Estimated by a model fitted to DFT

ML-HSE06 predicts that the B_Hf-In_Hf complex in monoclinic HfO₂ (remark: shallow levels aren't counted) has a (0/2-) thermodynamic transition level above the valence band edge of 1.38 eV.
ML-predicted HSE06 gives the F_N-Gaᵢ complex in GaN a binding energy of the complex ((F_N-Gaᵢ)⁰ from F_N⁰ + Gaᵢ⁺ + e⁻, isolated defects minus complex) of 1.93 eV.
ML-HSE06 predicts that the Te_Si-Crᵢ complex in Si has a binding energy of the complex ((Te_Si-Crᵢ)⁺ from Te_Si⁰ + Crᵢ⁺, isolated defects minus complex) of 0.71 eV.
ML-HSE06 predicts that the B_Hf-Mg_Si complex in hafnon (HfSiO₄) (remark: shallow levels aren't counted) has a (2+/+) thermodynamic transition level above the valence band edge of 0.31 eV.
ML-estimated HSE06 predicts that the S_Si-Sb_C complex in 4H-SiC has a binding energy of the complex ((S_Si-Sb_C)³⁺ from S_Si²⁺ + Sb_C⁺, isolated defects minus complex) of -0.74 eV.
ML-predicted HSE06 gives the P_O-Te_O complex in beta-Ga₂O₃ (remark: shallow levels aren't counted) a (+/-) thermodynamic transition level above the valence band edge of 2.91 eV.
ML-HSE06 gives the Ba_Zr-Ge_Zr complex in baddeleyite (ZrO₂) a binding energy of the complex (neutral defects, isolated defects minus complex) of 1.46 eV.
ML-predicted HSE06 predicts that Fe interstitial migration in α-quartz SiO₂ (P3₂21) (q = +3) has a migration barrier of 0.23 eV.
ML-estimated HSE06 predicts that the La_Hf-Li_Hf complex in monoclinic ordered Hf₀.₅Zr₀.₅O₂ (Pc) (atomically ordered alloy) has a binding energy of the complex ((La_Hf-Li_Hf)⁴⁻ from La_Hf⁻ + Li_Hf³⁻, isolated defects minus complex) of -0.19 eV.
ML-estimated r2SCAN gives N migration by the interstitial mechanism in ZnO (P63mc) (wurtzite, charge -3) a migration barrier of 1.67 eV.
surrogate HSE06 predicts that the La_Ga-Mg_Ga complex in GaAs has a binding energy of the complex (Fermi level at the conduction band minimum, isolated defects minus complex) of 0.02 eV.